Estimated by a model fitted to DFT

P6<sub>2</sub>22 TaGe<sub>2</sub> (10-10) grown on Pbam Ca<sub>2</sub>SnO<sub>4</sub> (101) by ML-r²SCAN+rVV10 (remark: this method failed a lab check: work of separation) -> work of separation 2.1 J/m²
Pm-3m LaMg (111) grown on P-62m Pt<sub>2</sub>Ge (11-21) by ML-r²SCAN+rVV10 -> work of separation 3.46 J/m²